Output of a DFT surrogate for possibly hypothetical materials (not simulated directly)

amorphous Mg60Sn27Pb13 oxide
functional: ML-r2SCAN
remark: a learned potential made the glass
static dielectric constant: 13.8

non-crystalline Al41H59 (density 2.742 g/cm³)
functional: ML-r2SCAN
remark: a learned potential made the glass
static dielectric constant: 13.4

non-crystalline Si0.85Bi0.15O1.065N0.573
functional: ML-r2SCAN
remark: a learned potential made the glass
static dielectric constant: 7.48

amorphous Si80C13N7 at 2.215 g/cm³
functional: ML-r2SCAN
remark: a learned potential made the glass
static dielectric constant: 16.5

non-crystalline Sn0.63Al0.37O1.507N0.205
functional: ML-r2SCAN
remark: a learned potential made the glass
static dielectric constant: 14.4

non-crystalline (Al2O3)0.389(TiO2)0.611
functional: ML-r2SCAN
remark: a learned potential made the glass
static dielectric constant: 16.2

amorphous In74Si16Ga10 oxide
functional: ML-r2SCAN
remark: a learned potential made the glass
static dielectric constant: 13.7

non-crystalline (B2O3)0.63(Nb2O5)0.37
functional: ML-r2SCAN
remark: a learned potential made the glass
static dielectric constant: 9.5

non-crystalline (TeO2)0.84(SiO2)0.16
functional: ML-r2SCAN
remark: a learned potential made the glass
static dielectric constant: 18.9

non-crystalline (ZnO)0.56(GeO2)0.32(WO3)0.12
functional: ML-r2SCAN
remark: a learned potential made the glass
static dielectric constant: 11.2

non-crystalline (Ta2O5)0.96(La2O3)0.04
functional: ML-r2SCAN
remark: a learned potential made the glass
static dielectric constant: 19.4

amorphous Al61Si32Ca7 oxynitride with 49% N
functional: ML-r2SCAN
remark: a learned potential made the glass
static dielectric constant: 9.2

non-crystalline (Al2O3)0.341(La2O3)0.285(HfO2)0.374
functional: ML-r2SCAN
remark: a learned potential made the glass
static dielectric constant: 17.0

amorphous zirconium scandium oxide (Sc/(Zr+Sc) = 0.11)
functional: ML-r2SCAN
remark: a learned potential made the glass
static dielectric constant: 23.9

amorphous Nb56Sb29Pb15 oxide
functional: ML-r2SCAN
remark: a learned potential made the glass
static dielectric constant: 20.0

non-crystalline (La2O3)0.626(SrO)0.374
functional: ML-r2SCAN
remark: a learned potential made the glass
static dielectric constant: 22.9